Values estimated by a neural network

ML-r²SCAN run on Ca2NiPt3Si4 (space group P-4m2), (001) surface finished: surface energy σ = 1.38 J m-2